# Properties predicted by machine learning (not calculations)

Crystal & Space group & Method & Remark & Result \\
\hline
TiN (001) on Ni2Si (100) (Co2Si type) & - & ML-r²SCAN+rVV10 & this method failed a lab check & work of separation 2.27 J/m2 \\
Sb(0001) on ZrO2(101) (tetragonal zirconia structure) & - & ML-r²SCAN+rVV10 with HSE06 band edges & - & barrier height Φ_Bn 1.91 eV \\
VNiHf & Imma, #74 & ML-r2SCAN & - & enthalpy of formation -0.25 eV/atom \\
Sr0.5Ca0.5TiO3/PbSn0.75Ti0.25O3 heterojunction on NaNbO3(001) & - & an ML model of a dielectric-dependent hybrid + SOC & this method failed a lab check & conduction-band edge of PbSn0.75Ti0.25O3 above that of Sr0.5Ca0.5TiO3 0.29 eV \\